Estimated by a model fitted to DFT

surrogate r2SCAN+rVV10 gives Pnma PtSi(011) on I4/m Ti5Te4(110) a separation work of 1.1 J m⁻².
surrogate r2SCAN+rVV10 gives NbB(010) with a Ti₂C(110) overlayer a separation work of 4.6 J m⁻².